# Approximate values from a learned model for real and hypothetical materials (not simulated directly)

CoSeI [Pmmn]
functional: ML-r²SCAN+rVV10
volume: 23.7 Å³ per atom

HgNi6V4Zr2 [R-3m]
functional: ML-r2SCAN meta-GGA
volume: 13.9 Å³ per atom